These calculated values have been blurred a little, so none is exact

formula	symmetry	case	functional	energy released by the reaction Sr_Hf(-2) + Li_i(+1) → Sr_Hf–Li_i(-1) [eV]
monoclinic HfO2	P21/c	Sr_Hf-Li_i pair	approximate HSE06	0.32